# Neural-network predictions for possibly hypothetical materials

intermetallic SrPd₈ (I4/mmm) / ML-r²SCAN / spectral reflectance R(λ) at 550 nm 59.1 %
indium bismuth palladium sulfide (In₂BiPd₁₅S₆) (I4/mmm) / ML-r2SCAN+rVV10 / spectral reflectance R(λ) at 550 nm 55.7 %
MgAgP (Pnma) / ML-r²SCAN / spectral reflectance R(λ) at 550 nm 42.9 %
lanthanum palladium antimonide (LaPd₅Sb₃) (Cmcm) / ML-r²SCAN / spectral reflectance R(λ) at 550 nm 51.5 %
intermetallic Er₅Zn₃ (P6₃/mcm) / ML-r²SCAN / spectral reflectance R(λ) at 550 nm 56.1 %
Y₇As₃AuO₄ (P4mm) / ML-r²SCAN / spectral reflectance R(λ) at 550 nm 21.7 %
intermetallic Ti₇VCo₈Pd (I4/mmm) / ML-r²SCAN / spectral reflectance R(λ) at 550 nm 51.8 %
LaRu3Ta2 (P6/mmm) / ML-r²SCAN / spectral reflectance R(λ) at 550 nm 55.5 %
nickel protactinium sulfide (NiPa₂S₄) (R-3m) / ML-r²SCAN / spectral reflectance R(λ) at 550 nm 27.5 %
Sr₄SI₄ (C2/m) / ML-r2SCAN+rVV10 / spectral reflectance R(λ) at 550 nm 7.6 %
La₆SiNiTe₄ (Pmmm) / ML-r²SCAN / spectral reflectance R(λ) at 550 nm 29.6 %
Ca₂Ge₅Si₃ (P4mm) / ML-r²SCAN / spectral reflectance R(λ) at 550 nm 52.9 %